Surrogate-model predictions

ML-r2SCAN+rVV10 run on R-3m SrNiF6 (11-20)/P42/mnm Bi2MgO6 (110) stack finished: work of separation = 0.44 J m-2
ML-r2SCAN+rVV10 run on R-3m AgScO2 (01-12)/C2/m Y2Si2O7 (110) stack finished: work of separation = 1.29 J m-2
ML-r2SCAN+rVV10 run on Fm-3m Ag (111)/Fm-3m SrCl2 (111) stack (remark: this method failed a lab check: work of separation) finished: work of separation = 0.38 J m-2
ML-r2SCAN+rVV10 run on R-3m PdCoO2(01-12) on Pbcn BiVO4(001) (remark: this method failed a lab check: work of separation) finished: work of separation = 0.99 J m-2
ML-r2SCAN+rVV10 run on P63/mmc Nb2GaC (0001)/P63/mcm Ti5Si3 (0001) stack finished: work of separation = 4.15 J m-2
ML-r2SCAN+rVV10 run on Nb (110) in contact with YSi (111) (CrB structure) (remark: this method has passed no lab check, and failed one on pairs that react) finished: work of separation = 2.91 J m-2
ML-r2SCAN+rVV10 run on I4/mmm VNi3(112) on Pnma ScAlO3(110) (remark: this method failed a lab check: work of separation) finished: work of separation = 1.99 J m-2
ML-r2SCAN+rVV10 run on Fm-3m HoAs(100) on P21/c MoO2(10-1) finished: work of separation = 1.29 J m-2